Machine-learning estimates for real and hypothetical materials (not calculations).

ML-r2SCAN+rVV10 run on Te0.63Sb0.3Al0.07 glass (remark: a learned potential made the glass) finished: E-modulus = 21.0 GPa
ML-r2SCAN+rVV10 run on Ge0.53Bi0.33Si0.14O1.83 glass (remark: a learned potential made the glass) finished: E-modulus = 51.9 GPa